Estimated by a model fitted to DFT

Crystal  Theory  Remark  Work of separation [J/m²]
zinc (0001) in contact with ceria (110)  ML-predicted r2SCAN+rVV10  this method failed a lab check: a work of adhesion's change between two substrates  1.31
Nb$_{3}$Au (100) [Pm$\bar{3}$n]/lanthanum dihydride (110) [Fm$\bar{3}$m]  ML-predicted r2SCAN+rVV10  -  1.97
YGe (010) [Cmcm]/ditantalum nitride (10$\bar{1}$0) [P$\bar{3}$1m]  ML-predicted r2SCAN+rVV10  -  2.78
Pm-3m ScPd3(111) on P6/mmm NdGa2(0001)  ML-predicted r2SCAN+rVV10  -  3.01
CuZn(110) on TaN-ended TaN(0001) (ε-TaN structure)  ML-predicted r2SCAN+rVV10  this method has passed no lab check, and failed one on pairs that react  2.05
NdZn (100) [Pm$\bar{3}$m]/magnesium pyrovanadate (001) [P$\bar{1}$]  ML-predicted r2SCAN+rVV10  this method failed a lab check: work of separation  1.68
LuRh$_{2}$ (111) [Fd$\bar{3}$m]/ruthenium diphosphide (010) [Pnnm]  ML-predicted r2SCAN+rVV10  this method failed a lab check: work of separation  3.44
Sr$_{2}$Ru$_{3}$O$_{10}$ (100) [C2/m]/YCo$_{5}$ (0001) [P6/mmm]  ML-predicted r2SCAN+rVV10  -  2.61
P63/mmc Ti3AlC2(0001) on Cmcm ScSi(010)  ML-predicted r2SCAN+rVV10  -  2.73
PrHg (111) [Pm$\bar{3}$m]/dizirconium silicide (001) [I4/mcm]  ML-predicted r2SCAN+rVV10  -  2.49
platinum silicide (011) [Pnma]/indium monoselenide (0001) [P6$_{3}$/mmc]  ML-predicted r2SCAN+rVV10  this method failed a lab check: work of separation  0.44
Pm-3n V3Si(100) on I41/a SrWO4(001)  ML-predicted r2SCAN+rVV10  this method failed a lab check: work of separation  1.49